Formula	Symmetry	Theory	Conduction spin splitting [meV]
As1 Br6 Li1 Tl2	No. 148	ML-r2SCAN with spin–orbit coupling	0.0
F1 H5 K2 Si1	No. 107	ML-r2SCAN with spin–orbit coupling	0.0
La2YInO6	P21/c	ML-r2SCAN with spin–orbit coupling	0.0
NH4N2SO2F5	P-1	ML-r2SCAN with spin–orbit coupling	0.0
Cd1 Cl6 Rb1 Rh1	No. 149	ML-r2SCAN with spin–orbit coupling	6.8
Ge1 K3 Te3	No. 2	ML-r2SCAN with spin–orbit coupling	0.0
Gd3 O6 Sc1	No. 148	ML-r2SCAN with spin–orbit coupling	0.0
Li1 O6 Ta1 Te1	No. 146	ML-r2SCAN with spin–orbit coupling	0.6